# ML estimates for materials that may not exist

At the ML-r2SCAN, quasi-harmonic to first order level, In3CdSr2 in Cm, monoclinic shows a mean linear thermal expansion at 300 K by r2SCAN of 18.4 10⁻⁶/K. According to ML-r2SCAN, quasi-harmonic to first order, CuGe2 in Pbca, orthorhombic has a mean linear thermal expansion at 300 K by r2SCAN of 15.2 10⁻⁶/K. According to ML-r2SCAN meta-GGA, Sr15Ga6W3N17 in Pmc21 has a mean linear thermal expansion at 300 K of 9.9 ppm/K. At the ML-r2SCAN, quasi-harmonic to first order level, Sc5TeS5 in C2/m, monoclinic shows a mean linear thermal expansion at 300 K by r2SCAN of 12.1 10⁻⁶/K.